Estimated by a model fitted to DFT

| Formula | Space group | System | Functional | Remark | Result |
|---|---|---|---|---|---|
| SiGe, ordered as zinc blende (the real alloy is random) | - | Al on the Ge site paired with Sb in place of one Si atom | ML-predicted HSE06 | - | charge-conserving binding energy for Al_Ge(-1) + Sb_Si(+1) → Al_Ge–Sb_Si(0) 0.58 eV |
| zinc-blende GaP | - | Mn substituting for Ga paired with N on the P site | ML-predicted HSE06 | shallow levels aren't counted | transition level above valence band (-1/-2) 2.11 eV |
| orthorhombic Si2N2O | - | first-neighbour pair formed by substitutional O on the N site and Ga substituting for Si | surrogate HSE06 | shallow levels aren't counted | transition level above valence band (0/-2) 5.4 eV |
| zircon-type ZrSiO4 | - | nearest-neighbour pair of an interstitial Zr atom and the Zn-on-Si substitution | ML-estimated HSE06 | - | neutral binding energy 9.96 eV |
| Ge-I | - | Al replacing a Ge atom paired with Zn at a Ge site | ML-HSE06 | - | binding energy (Fermi level at mid-gap) -0.78 eV |
| Cu2O | Pn-3m | nearest-neighbor pair of a F atom at an interstitial site and Ta in place of one Cu atom | ML-HSE06 | - | E_B (neutral) 2.3 eV |
| wurtzite AlN | - | Te in place of one N atom beside substitutional Sc on the Al sublattice | ML-predicted HSE06 | - | fixed-charge binding energy for Sc_Al(0) + Te_N(+1) → Sc_Al–Te_N(+1) 0.18 eV |
| bixbyite In2O3 | - | nearest-neighbor pair of an O atom at an interstitial site and interstitial F | ML-predicted HSE06 | shallow levels aren't counted | ε(0/-1) − E_V 1.52 eV |
| low quartz (SiO2) | - | complex of N at an interstitial site and Mg on the Si sublattice at nearest-neighbour separation | ML-predicted HSE06 | shallow levels aren't counted | +2/+1 thermodynamic level (from VBM) 0.56 eV |
| β-Ga2O3 | - | Ge on the Ga sublattice immediately neighbouring Ta occupying one Ga site | surrogate HSE06 | shallow levels aren't counted | +3/+2 level below the conduction band minimum 1.17 eV |
| tetragonal SrTiO3 | I4/mcm | Sb_Ti substitution paired with interstitial H | surrogate HSE06 | - | pair binding energy (Sb_Ti(0) + H_i(+1) → Sb_Ti–H_i(+1)) -0.1 eV |
| wurtzite BeO | - | -2 state of W(Be) diffusing via V(Be) | estimated HSE06 | - | activation energy for migration 2.52 eV |
| wurtzite ZnO | P63mc | Cl on the O site paired with a Li_i interstitial | estimated HSE06 | - | binding energy with the Fermi level at the conduction band's bottom -0.43 eV |
| litharge-type SnO | - | In occupying one Sn site next to Sc at a site normally held by Sn | ML-HSE06 | - | binding energy in the neutral charge state 0.82 eV |
| monoclinic HfO2 | - | N substituting for O beside Ag replacing a Hf atom | ML-estimated HSE06 | - | Fermi-level-dependent binding energy at mid-gap -0.6 eV |
| zinc-blende GaAs | F-43m | Re on Ga's site next to interstitial N | ML-estimated HSE06 | - | fixed-charge binding energy (q = +1) 1.06 eV |